Q: What does an ML model of the study of adsorption in HSE06 (starting from r²SCAN's structures) give for a (041)-oriented surface of B4MoW (space group C222_1)?
A: The adsorption energy of CO by HSE06 is -1.92 eV.

Task: estimate the ML model of the study of adsorption in HSE06 (starting from r²SCAN's structures) result for a (010)-oriented surface of nickel(II) metaphosphate (space group P-1).
Answer: adsorption energy of CO by HSE06 -0.34 eV

Task: estimate the ML model of the study of adsorption in HSE06+D4 (starting from r²SCAN's structures) result for a (210)-oriented surface of Er5Pd2Au (space group Pnma).
Answer: adsorption energy of H by HSE06+D4 -1.16 eV

Q: What does ML-RPBE give for the (310) surface of Cu5Si2 (space group Cmcm)?
A: The adsorption energy of CO by RPBE is -0.42 eV.

Q: What does an ML model of the study of adsorption in HSE06 (starting from r²SCAN's structures) give for a (11-20)-oriented surface of MgPtO3 (space group R3c)?
A: The adsorption energy of H by HSE06 is -1.90 eV.

Q: What does ML-RPBE give for a (101)-oriented surface of Pt8In2As (space group P4/mmm)?
A: The adsorption energy of OH by RPBE is 0.43 eV.

Q: What does an ML model of the study of adsorption in HSE06+D4 (starting from r²SCAN's structures) give for the (100) surface of Y7Se10 (space group Cc)?
A: The adsorption energy of H by HSE06+D4 is -0.65 eV.

Q: What does ML-RPBE give for a (210)-oriented surface of ScTaRu2 (space group Fm-3m)?
A: The adsorption energy of H by RPBE is -0.81 eV.

Task: estimate the ML model of the study of adsorption in HSE06+D4 (starting from r²SCAN's structures) result for a (113)-oriented surface of Sc4AgPb3 (space group P4/mmm).
Answer: adsorption energy of H by HSE06+D4 -0.94 eV

Q: What does ML-r2SCAN give for a (0001)-oriented surface of ferrous titanate (space group R-3)?
A: The adsorption energy of H by r2SCAN is 0.21 eV.

Q: What does ML-RPBE give for a (11-2)-oriented surface of Lu10N8H (space group P-1)?
A: The adsorption energy of OH by RPBE is -1.99 eV.

Task: estimate the ML model of the study of adsorption in HSE06 (starting from r²SCAN's structures) result for a (0001)-oriented surface of B6N (space group R-3m).
Answer: adsorption energy of O by HSE06 -1.17 eV

Q: What does ML-RPBE give for the (11-22) surface of Fe12Ag10PdPt (space group P-3)?
A: The adsorption energy of O by RPBE is -0.29 eV.

Q: What does an ML model of the study of adsorption in HSE06+D4 (starting from r²SCAN's structures) give for a (100)-oriented surface of Pd4Pt4Sb (space group I4/mmm)?
A: The adsorption energy of CH3 by HSE06+D4 is 0.43 eV.

Q: What does ML-r2SCAN give for a (201)-oriented surface of InMo2O6 (space group C2/m)?
A: The adsorption energy of NH2 by r2SCAN is -0.41 eV.

Task: estimate the ML-BEEF-vdW, on RPBE's structures result for a (001)-oriented surface of Sr4LaAg5 (space group P4/mmm).
Answer: adsorption energy of OH by BEEF-vdW -1.96 eV